Surrogate-model predictions

Crystal; Functional; Remark; Separation work [J m-2]
tetragonal MoO2(100) with a tetragonal CuAu(101) overlayer; ML-r2SCAN+rVV10; -; 0.9
trigonal MgBr2(0001) with an α-Al(100) overlayer; ML-r2SCAN+rVV10; this method failed a lab check: work of separation; 0.2
monoclinic TaTe2(20-1) with a tetragonal ZrS(001) overlayer; ML-r2SCAN+rVV10; -; 0.5
monoclinic Hf2Te(001) with a fluorite-type NiSi2(111) overlayer; ML-r2SCAN+rVV10; -; 1.5